Properties predicted by machine learning for possibly hypothetical materials (not calculations)

Compound	Symmetry	Functional	Shear modulus G [GPa]
zirconium ruthenium tin germanide (Zr2Ru4SnGe)	R-3m, #166	ML-DFT-r2SCAN	109
rubidium bismuth sulfide (RbBi3S5)	P21/c, #14	ML-r²SCAN+rVV10	16.8
Ca2AgGaTe4	I-42m	ML-DFT-r2SCAN	5.8
K2 Li1 Mo6 Na1 Se8	P-1, #2	ML-DFT-r2SCAN	20.1
O9 Se2 Ta2	P21/c, #14	ML-DFT-r2SCAN	35.7
F5 N2 Sr4	Immm, #71	ML-DFT-r2SCAN	28.7
Bi1 F1 Nb2 O6	Imma, #74	ML-r²SCAN+rVV10	79
barium calcium molybdenum oxide (BaCaMo2O8)	I-4m2, #119	ML-DFT-r2SCAN	18.2